# Approximate values from a learned model for possibly hypothetical materials (not calculations)

Ba7Ga16PoSe16Te16(100) surface (P2, monoclinic) by ML-r2SCAN → surface energy γ 0.3 J/m^2
C5H12PdIN2S (P-1) by ML-r2SCAN and r2SCAN+rVV10 → static relative permittivity 4.5
Ba2PbO4(110) (I4/mmm)/Ge(110) (Fd-3m) by ML-r2SCAN+rVV10 (remark: this method failed a lab check) → interface separation energy 1.8 J/m^2
Ba2CaCr3O12 (P-6, hexagonal) by ML-r2SCAN (remark: without LO-TO splitting) → ω_max(Γ) 978 1/cm
WTe2(001) (Pmn21)/Mg2SiO4(100) (Pnma) by ML-r2SCAN+rVV10 (remark: this method failed a lab check) → interface separation energy 0.4 J/m^2
CaFe2Si (P63/mmc, hexagonal) by ML-r2SCAN+rVV10 → G-modulus 45 GPa
glassy La25.8Si10.2Y1.9O62 by ML-HSE06 (remark: a learned potential made the glass) → predicted electronic band gap taking tail states into account 5.3 eV
AlLiMgTe3 (C222, orthorhombic) by ML-HSE06 → predicted VBM–CBM gap 2.9 eV
B2S4Sb (P-3m1, trigonal) by ML-r2SCAN+rVV10 → predicted VBM–CBM gap 0.4 eV
Sc2CdB3 (P-3m1) by ML-r2SCAN, from the Fermi surface → average plasma frequency ωp 4.0 eV
junction between In0.6875Ga0.3125P and In0.3125Ga0.6875P0.125Sb0.875, strained to In0.8125Ga0.1875As (001) by ML-HSE06 with spin–orbit coupling (remark: this method failed a lab check) → valence band offset ΔEv (positive if lower in In0.3125Ga0.6875P0.125Sb0.875) -0.9 eV
CIn4N3Ti8(10-13) surface (P-3m1, trigonal) by ML-r2SCAN → surface energy γ 1.7 J/m^2
F2GeO6P2 (P-3, trigonal), T = 300 K by ML-r2SCAN+rVV10 → lattice thermal conductivity κ_pure of isotopically pure material 7 W/m-K
Be3O12Sc2Th3 (Ia-3d, cubic) by ML-r2SCAN → predicted VBM–CBM gap 4.1 eV
BiClO2Sr(130) surface (Cmcm, orthorhombic), from the bulk band edges by ML-r2SCAN → ionization potential (IP) 5.3 eV
NaZnP (P4/nmm), (001) surface by ML-r2SCAN → ionization potential (IP) 2.4 eV